It is well established that the ML-estimated electron affinity of SmPSe4 is 4.9 electron volts.